Compound, Space group, Functional, Result
triclinic GdZr12V2InO32, P-1, ML-B3LYP, electronic permittivity 4.6
tetragonal Na4CdScSi4O12Cl, I-4, ML-DFT (r2SCAN), electronic permittivity 2.5
Ga2B4O9, C2, ML-DFT (r2SCAN), electronic permittivity by r2SCAN 2.9
monoclinic MnSb4SeS6, C2/m, ML-DFT (r2SCAN), electronic permittivity by r2SCAN 14
cubic RuS2 (ruthenium(IV) sulfide), Fd-3, ML-hybrid DFT (HSE06), electronic permittivity 12
Ag3InI6, C2, ML-DFT (r2SCAN), electronic permittivity by r2SCAN 5.1
Ca4Co2Ge2O11, C2, ML-hybrid DFT (HSE06), electronic permittivity 4.2
monoclinic KPb2P5O15, Pc, ML-hybrid DFT (HSE06), electronic permittivity 2.8
orthorhombic Cd3Ga2As2Te2S, Imm2, ML-DFT (r2SCAN), electronic permittivity by r2SCAN 9
tetragonal MgB2O4 (magnesium metaborate), I41/acd, ML-hybrid DFT (HSE06), electronic permittivity 2.7
orthorhombic Ba2Mg2SnAu4S10, C2221, ML-DFT (r2SCAN), electronic permittivity 6.5
tetragonal HfPo2O6, P42/mnm, ML-hybrid DFT (HSE06), electronic permittivity 5.7
monoclinic Fe3B7O14, Cc, ML-hybrid DFT (HSE06), electronic permittivity 3.3
tetragonal BaPbBi2GeNb2O12, I4mm, ML-DFT (r2SCAN), electronic permittivity by r2SCAN 5.6
rhombohedral gallium(III) fluoride, -, ML-r2SCAN+U and HSE06, electronic permittivity 2.1
triclinic Mn2Cu2Ge3MoO13, P1, ML-r2SCAN+U and HSE06, electronic permittivity 4.2
tetragonal CsKNa2Li12Ge4O16, I4/m, ML-hybrid DFT (HSE06), electronic permittivity 2.7
orthorhombic Ca9As2Se6, Cmcm, ML-DFT (r2SCAN), electronic permittivity by r2SCAN 5.8
Rb2Tl3PuO6, C2/m, ML-hybrid DFT (HSE06), electronic permittivity 4.8
orthorhombic AgScZrS4, Imma, ML-hybrid DFT (HSE06), electronic permittivity 7.1
trigonal Al6SbP5, P31m, ML-DFT (r2SCAN), electronic permittivity by r2SCAN 7.9
monoclinic Y2Sc4Te2Se3OF6, Pc, ML-DFT (r2SCAN), electronic permittivity 6.0
Hf15OsO32, P1, ML-DFT (r2SCAN), electronic permittivity 4.8
tetragonal CaPb4Te5, I4/m, ML-DFT (r2SCAN), electronic permittivity 17
rhombohedral CaHg2O3, R-3m, ML-PBE0, electronic permittivity 4.1
Ba2SiTe2O2, P2, ML-DFT (r2SCAN), electronic permittivity by r2SCAN 4.9
orthorhombic PdCrGeO5, Pbam, ML-r2SCAN+U and HSE06, electronic permittivity 5.8
trigonal Al4Ga2W3N12, P-3c1, ML-DFT (r2SCAN), electronic permittivity 6.1
tetragonal Y4Cu4O4Se3C, P4mm, ML-hybrid DFT (HSE06), electronic permittivity 6.4
rhombohedral NaYSe2, R-3m, ML-r2SCAN and r2SCAN+rVV10, electronic permittivity 5.4
orthorhombic AlVS3, P21212, ML-hybrid DFT (HSE06), electronic permittivity 7.0
K2ZnGeS4, I-4, ML-DFT (r2SCAN), electronic permittivity by r2SCAN 4.2